the Nb₃Pb/CdSe(0001) contact was studied in ML-r²SCAN with HSE06 band edges (remark: this method failed a lab check), where its n-type barrier height equals -0.30 eV.
Within ML-r2SCAN meta-GGA, the TiRu/Ge(111) contact is found to have an interfacial energy σ of 1.07 J m⁻².
Fe on Sc's site in YScO2Se in P21/m was studied in ML-HSE06 hybrid DFT (remark: further charges may be stable), where its acceptor level (−1/0) above E_v equals 1.13 eV.
Within ML-HSE06 hybrid DFT, CuMn₂AlSe₄ in I-4, #82 is found to have an estimated E_g of 2.63 eV.
Within ML-HSE06 hybrid DFT, a (210) slab of ordered Sr₀.₅Ca₀.₅O in Fm-3m, #225 (from the bulk band edges) is found to have a VBM depth below vacuum of 4.58 eV.
Within ML-r²SCAN with HSE06's shift, a-BiSiS (atomic ratio Bi:Si:S = 19:12:69) (remark: a learned potential made the glass; this method failed a lab check) is found to have an estimated band gap energy by the Tauc method of 1.88 eV.
Within ML-HSE06 hybrid DFT, a (11-20) slab of Sb₂SeTe₂ in R-3m, #166 (from the bulk band edges) is found to have a VBM depth below vacuum of 4.71 eV.
Within ML-r²SCAN+rVV10, Pm-3m RbCaF3(110) on P3221 SiO2(10-11), fit 2 (remark: this method failed a lab check) is found to have a work of separation of 2.17 J m⁻².
the HfSiS–ML MoSe₂ interface was studied in ML-r²SCAN+rVV10, where its rigid work of separation equals 0.30 J m⁻².
Within ML-r²SCAN+rVV10 with HSE06 band edges, the Cr₂AlC(0001)/Na₂Te(110) interface, lattice match 2 (remark: this method failed a lab check) is found to have an n-type barrier height of 0.15 eV.
Within ML-r2SCAN meta-GGA, a (211) slab of CaBi₂O₄ in Pbam, #55 (from the bulk band edges) is found to have a VBM depth below vacuum of 5.10 eV.
Within ML-r2SCAN meta-GGA, a (110) slab of Ti₄Ag₃ in I4/mmm, #139 is found to have a WF of 4.24 eV.
Ca3ZnO4 in Pmn21 was studied in ML-r2SCAN meta-GGA, where its electron effective mass equals 0.45 m0.
Within ML-r²SCAN+rVV10, AgLa5Te8 in F-43m (at 300 K) is found to have a lattice thermal conductivity κ_l in the absence of isotopic disorder of 0.93 W/(m·K).
P₂Mo₂O₁₁ in Cm, #8 was studied in ML-r²SCAN+rVV10, where its m_h* equals 7.0 m0.
Within ML-r²SCAN+rVV10 with HSE06 band edges, BaGeF₆(01-12) with a Cu₂CdSnTe₄(001) overlayer is found to have a band offset VBM(film) − VBM(substrate) of 5.95 eV.
AcCr₂SnAsO₁₀ in P2₁, #4 was studied in ML-r²SCAN+U and HSE06, where its high-frequency dielectric constant ε_∞ equals 3.92.
Within ML-r²SCAN+rVV10 with HSE06 band edges, the Sb(01-12)–ML PtS₂ interface (remark: this method failed a lab check) is found to have an n-type barrier height of 0.62 eV.
Within an ML model of a dielectric-dependent hybrid with spin–orbit coupling, a NaₓAg₁₋ₓTaO₃ (x = 0.5)/SrHfO₃ heterostructure on BiScO₃(001) (remark: this method failed a lab check) is found to have a band offset VBM(first layer) − VBM(second layer) of 0.90 eV.
Within ML-r²SCAN with HSE06 band edges, the V₃Sn/GaAs(001) contact (remark: this method failed a lab check) is found to have an n-type barrier height of 0.69 eV.
amorphous Sc41Y38La17As4 oxide was studied in an ML model of a learned potential, where its density (d) equals 4.75 g/cc.
Within ML-r²SCAN+rVV10 with HSE06 band edges, the Cr(100)/SrAs(10-10) interface (remark: this method failed a lab check) is found to have an n-type barrier height of -0.06 eV.
SrCaMo₂O₈ in Pnnn, #48 was studied in ML-r2SCAN meta-GGA, where its ΔE_f equals -2.71 eV atom⁻¹.
The (010) surface of Mg2IrW2TeO12 in P2/c was studied in ML-r2SCAN meta-GGA, where its VBM depth below vacuum equals 5.47 eV.